Task: estimate the ML-r2SCAN+rVV10 result for the (010) surface plane of AlAs₂Rb₃ [Ibam, #72].
Answer: ionization energy 1.71 eV

Task: estimate the ML-DFT-r2SCAN result for the (010) surface plane of AlAs₄GaGeHg [Pc, #7].
Answer: ionization energy 5.20 eV

Q: What does ML-r2SCAN+rVV10 give for the (11̄0) surface plane of Al₂S₅Te [P1, #1]?
A: The ionization energy is 6.07 eV.

Task: estimate the ML-DFT-r2SCAN result for the (131) surface plane of Cu₂GaO₄Y [C2/m, #12].
Answer: ionization energy 4.48 eV

Task: estimate the ML-r2SCAN+rVV10 result for the (010) surface plane of potassium tetrafluorozincate (K₂ZnF₄) [Pbam, #55].
Answer: ionization energy 5.97 eV

Q: What does ML-DFT-r2SCAN give for the (10-10) surface of CaMg8Cd3S12 [R3]?
A: The ionization energy is 6.31 eV.

Task: estimate the ML-r2SCAN+rVV10 result for the (100) surface of TlScF4 [P21/m].
Answer: ionization energy 6.50 eV

Q: What does ML-r2SCAN+rVV10 give for the (10-12) surface of BaHg2GeS4 [P3121]?
A: The ionization energy is 5.49 eV.

Task: estimate the ML-r2SCAN+rVV10 result for the (100) surface plane of SeTeTlY [F4̄3m, #216].
Answer: ionization energy 4.45 eV

Q: What does ML-DFT-r2SCAN give for the (001) surface plane of CaHf₂MnSe₆ [C2/m, #12]?
A: The ionization energy is 3.89 eV.

Q: What does ML-DFT-r2SCAN give for the (010) surface plane of AlNOZn [Pca2₁, #29]?
A: The ionization energy is 5.67 eV.

Task: estimate the ML-r2SCAN+rVV10 result for the (011) surface plane of As₂BaCaMg [Cmc2₁, #36].
Answer: ionization energy 3.45 eV

Task: estimate the ML-DFT-r2SCAN result for the (213̄1) surface plane of Bi₃CrO₆ [R3̄, #148].
Answer: ionization energy 4.11 eV

Q: What does ML-DFT-r2SCAN give for the (110) surface plane of CdS₄Sc₂ [Imma, #74]?
A: The ionization energy is 6.04 eV.

Task: estimate the ML-DFT-r2SCAN result for the (010) surface plane of IIn₂LiS₃ [Cm, #8].
Answer: ionization energy 6.37 eV

Task: estimate the ML-DFT-PBEsol result for the (310) surface of Tl2GeO5 [Cmc21].
Answer: ionization energy 6.78 eV